Learned estimates of DFT results for real and hypothetical materials.

We ran ML-DFT (r2SCAN) on La₃Ga₂CrO₉ (C2) and found that its electron effective mass is 1.58 mₑ.

When CeHg₃S₂F₆ (C2/m) is calculated with ML-r2SCAN+rVV10, the electron effective mass is 36 mₑ.

We ran ML-DFT (r2SCAN) on Sr₂MgSiO₅ (P-3m1) and found that its electron effective mass is 0.45 mₑ.

When Sr₂UBO₆ (P2₁) is calculated with ML-DFT (r2SCAN), the electron effective mass is 4.4 mₑ.

We ran ML-DFT (r2SCAN) on Be₄VPN₆ (Cmc2₁) and found that its electron effective mass is 1.56 mₑ.

When YAgTeS (R-3m) is calculated with ML-r2SCAN+rVV10, the electron effective mass is 0.75 mₑ.

We ran ML-r2SCAN+rVV10 on CsSnS₃ (P-1) and found that its electron effective mass is 0.76 mₑ.

When Sr₂TaVO₆ (P2₁/c) is calculated with ML-r2SCAN+U, the electron effective mass is 1.05 mₑ.